Predictions of a model fitted to DFT for known or invented materials

[ML-r2SCAN+rVV10] amorphous Zr0.72Ga0.16Si0.12O1.92 (remark: a learned potential made the glass): formation energy = -3.3 eV atom⁻¹
[ML-DFT-r2SCAN] La3Ta2N5S2 (I4/mmm): estimated bandgap = 0.6 eV